Machine-learning estimates, not calculations

1. Pm-3m CuAu3(100) on Pnma TiB(210): ML-estimated r2SCAN+rVV10 work of separation 3.59 J/m²
2. trigonal Ni2In3(10-10) on a tetragonal Ta3B2(111) substrate: ML-estimated r2SCAN+rVV10 work of separation 4.08 J/m²
3. body-centered tetragonal In(001) on a bcc V(110) substrate: ML-estimated r2SCAN+rVV10 work of separation 2.64 J/m²
4. CsCl-type PrCd(111) on a cubic MgAg(100) substrate: ML-estimated r2SCAN+rVV10 work of separation 1.95 J/m²
5. tetragonal ZnP2(001) on an orthorhombic Rb2S3(100) substrate: ML-estimated r2SCAN+rVV10 work of separation 0.53 J/m²
6. hexagonal Be(0001) on a fcc Cu(100) substrate: ML-estimated r2SCAN+rVV10 work of separation 3.44 J/m²
7. rhombohedral CaSnF6(01-12) on a tetragonal Na2HgO2(001) substrate: ML-estimated r2SCAN+rVV10 work of separation 0.29 J/m²
8. orthorhombic Cu2GeTe3(101) on a fcc Pd(111) substrate: ML-estimated r2SCAN+rVV10 work of separation 2.26 J/m²